Surrogate-model predictions

| Compound | Space group | Case | Method | Result |
|---|---|---|---|---|
| In0.5Ga0.5As, with In and Ga in alternate (001) planes (the real alloy is mostly random) | - | Re occupying one In site as a nearest neighbour of the W_Ga substitutional defect | ML-HSE06 | binding energy (positive if they attract) (Fermi level at mid-gap) -0.05 eV |
| zinc-blende SiGe | - | B substituting for Ge in the first coordination shell of an extra Mn atom between lattice sites, an ordered alloy | estimated HSE06 | binding energy of the pair in charge state +1 0.85 eV |
| Si2N2O | Cmc21 | Al_Si-Lu_Si complex | ML-estimated HSE06 | binding energy (Fermi level at mid-gap) -0.78 eV |
| monoclinic ZrO2 | - | As_O-Ge_Zr pair | ML-estimated HSE06 | stabilization energy of the pair in As_O(-1) + Ge_Zr(-2) → As_O–Ge_Zr(-3) 0.16 eV |
| β-Si3N4 | - | one K atom in place of a host Si atom directly beside Mg on the Si sublattice | estimated HSE06 | neutral binding energy 2.41 eV |
| diamond-cubic Ge | Fd-3m | single O interstitial as a nearest neighbour of interstitial Ni | surrogate HSE06 | complex binding energy, Ni_i(0) + O_i(0) → Ni_i–O_i(0) 0.37 eV |
| hexagonal BN | - | nearest-neighbor pair of I replacing a N atom and Be on the B site | estimated HSE06 | energy released by the reaction Be_B(-1) + I_N(+2) → Be_B–I_N(+1) 3.21 eV |
| HfZrO4 | Pc | nearest-neighbour configuration of K at an interstitial site and the V_O defect, an ordered alloy | ML-HSE06 | binding energy of the 0 complex 0.92 eV |
| c-Si | - | interstitial C next to interstitial Co | estimated HSE06 | binding energy (attraction positive) for C_i(-1) + Co_i(0) → C_i–Co_i(-1) 1.7 eV |
| wurtzite GaN | P63mc | complex of manganese replacing a gallium atom and a selenium atom occupying a nitrogen site | estimated HSE06 | binding energy (positive if they attract) (Mn_Ga(-1) + Se_N(+1) → Mn_Ga–Se_N(0)) 0.87 eV |
| zinc-blende CdTe | F-43m | complex of a single Te vacancy and the Co interstitial at nearest-neighbour separation | ML-predicted HSE06 | binding energy (attraction positive) for v_Te(+2) + Co_i(+1) → v_Te–Co_i(+3) -0.49 eV |
| bixbyite In2O3 | Ia-3 | complex of a Ba_In substitution and Lu on the In site | ML-HSE06 | reaction energy gain for Ba_In(0) + Lu_In(0) → Ba_In–Lu_In(0) 0.13 eV |
| diamond | - | one Cu atom in an interstitial position adjacent to the F_C substitutional defect | surrogate HSE06 | binding energy in the neutral charge state 4.59 eV |
| InGaZnO4 | P2/m | 1NN complex of a vacant O site with Ti at a site normally held by In, an ordered alloy | ML-estimated HSE06 | binding energy of the complex formed via Ti_In(+1) + v_O(0) → Ti_In–v_O(+1) -0.25 eV |
| monoclinic HfO2 | P21/c | Ba_Hf-Mo_Hf complex | estimated HSE06 | pair binding energy (Ba_Hf(-2) + Mo_Hf(0) → Ba_Hf–Mo_Hf(-2)) 0.22 eV |
| alpha-quartz SiO2 | P3221 | vacant O site directly beside substitutional Zn on the Si site | surrogate HSE06 | binding energy evaluated at mid-gap 2.29 eV |
| bixbyite Y2O3 | - | extra F atom between lattice sites and one Ca atom in place of a host Y atom on neighbouring sites | surrogate HSE06 | binding energy when E_F lies at the conduction band's bottom -0.12 eV |
| β-Ga2O3 | - | nearest-neighbour pair of substitutional Si on the O site and the C_i defect | ML-predicted HSE06 | binding energy for Si_O(-1) + C_i(0) → Si_O–C_i(-1) 1.6 eV |
| θ-Al2O3 | C2/m | S occupying one O site next to one N atom in place of a host O atom | estimated HSE06 | energy lowering upon pairing, N_O(+2) + S_O(+2) → N_O–S_O(+4) 0.89 eV |
| rutile SnO2 | P42/mnm | Ge_Sn-Sc_Sn complex | ML-predicted HSE06 | energy released by the reaction Ge_Sn(0) + Sc_Sn(+1) → Ge_Sn–Sc_Sn(+1) 0.45 eV |
| zinc-blende GaSb | F-43m | Cu substituting for Ga paired with the Ba_Ga substitutional defect at nearest-neighbour distance | ML-estimated HSE06 | energy lowering upon pairing, Ba_Ga(-1) + Cu_Ga(0) + h⁺ → Ba_Ga–Cu_Ga(0) 0.35 eV |
| ZB InP | - | nearest-neighbour pair of Be on the In sublattice and Sr on the In sublattice | estimated HSE06 | binding energy (positive if they attract) (Be_In(-1) + Sr_In(+1) → Be_In–Sr_In(0)) 0.71 eV |
| zinc-blende GaAs | - | Y_Ga-Ni_i complex | surrogate HSE06 | binding energy (positive if they attract) (Y_Ga(0) + Ni_i(0) → Y_Ga–Ni_i(0)) 0.16 eV |
| fluorite CaF2 | - | Mo on Ca's site next to interstitial H | ML-HSE06 | binding energy with pair and constituents neutral 2.65 eV |